{"formula": "La3S4 on ZnTe(001)", "xc": "ML-r2SCAN", "interfacial energy γ [J/m^2]": 0.11}
{"formula": "vanadium digermanide deposited on Ga₂AsSb(001)", "xc": "ML-r2SCAN", "interfacial energy γ [J/m^2]": 1.07}
{"formula": "La on CdTe(001)", "xc": "ML-r2SCAN", "interfacial energy γ [J/m^2]": -3.14}
{"formula": "PtGa2 on AlN(0001)", "xc": "ML-r2SCAN", "interfacial energy γ [J/m^2]": 1.94}
{"formula": "CuGa₂ deposited on diamond(001)", "xc": "ML-r2SCAN", "interfacial energy γ [J/m^2]": 3.81}
{"formula": "gallium deposited on H-terminated diamond(001)", "xc": "ML-r2SCAN", "interfacial energy γ [J/m^2]": 0.83}
{"formula": "niobium digermanide deposited on H-terminated diamond(111)", "xc": "ML-r2SCAN", "interfacial energy γ [J/m^2]": 0.57}
{"formula": "ZrIr₃ deposited on AlGaN₂(101̄0)", "xc": "ML-r2SCAN", "interfacial energy γ [J/m^2]": 1.69}
{"formula": "ScZn deposited on aluminum phosphide (110)", "xc": "ML-r2SCAN", "interfacial energy γ [J/m^2]": -0.31}
{"formula": "rhodium deposited on beryllium telluride (110)", "xc": "ML-r2SCAN", "interfacial energy γ [J/m^2]": 0.52}
{"formula": "lanthanum deposited on indium phosphide (001)", "xc": "ML-r2SCAN", "interfacial energy γ [J/m^2]": -3.84}
{"formula": "Ta2AlC on GaSb(001)", "xc": "ML-r2SCAN", "interfacial energy γ [J/m^2]": 1.01}